A fitted model's guesses for materials that may not exist (not calculations).

Compound; Method; Remark; Density [g cm⁻³]
amorphous 78.6B2O3-21.4ZnO (mol%); ML-r2SCAN+rVV10; a learned potential made the glass; 2.27
amorphous Si89B11 oxynitride with 72% N; ML-r2SCAN+rVV10; a learned potential made the glass; 2.82